Predictions of a model fitted to DFT for real and hypothetical materials.

| Compound | Space group | Case | Functional | Remark | Result |
|---|---|---|---|---|---|
| amorphous tantalum hafnium barium oxide (Ta<sub>0.45</sub>Hf<sub>0.42</sub>Ba<sub>0.13</sub>O<sub>2.095</sub>) | - | - | ML-r²SCAN with HSE06's shift | a learned potential made the glass; this method failed a lab check | predicted E<sub>g</sub> (Tauc) 4.95 eV |
| amorphous Bi71Ti29 oxide | - | - | ML-r²SCAN+rVV10 | a learned potential made the glass | formation energy -1.98 eV atom⁻¹ |
| ScSbF<sub>6</sub> | R-3, #148 | T = 300 K | ML-r²SCAN+U | - | lattice thermal conductivity κ<sub>l</sub> in the absence of isotopic disorder 1.34 W m-1 K-1 |
| Li<sub>2</sub>SbAsS<sub>4</sub> | R-3, #148 | neutral Sb-site vacancy (VSb), Sb-rich growth conditions | ML-r²SCAN+rVV10 | - | defect formation energy 2.12 eV |
| Ti<sub>2</sub>Sn<sub>3</sub>O<sub>10</sub> | Cmm2, #35 | - | ML-DFT (r2SCAN) | - | modulus of elasticity in shear 104 GPa |
| ThPtSi (0001) surface | P-62m, #189 | - | ML-DFT (r2SCAN) | - | surface energy 1.63 J/m2 |
| Ti<sub>2</sub>SnO<sub>6</sub> | P4<sub>2</sub>/mnm, #136 | - | ML-HSE06, on the structure from r²SCAN | - | electronic dielectric constant 5.27 |
| Sr<sub>2</sub>CaCd<sub>3</sub>F<sub>12</sub> | Cmc2<sub>1</sub>, #36 | - | ML-DFT (r2SCAN) | - | high-frequency dielectric constant ε<sub>∞</sub> (r2SCAN) 2.37 |